Values estimated by a neural network for materials that may not exist

ML-hybrid DFT (HSE06) run on (001)-oriented tetragonal cobalt thiogallate surface (I4̄), from the bulk band edges finished: ionisation energy = 6.91 eV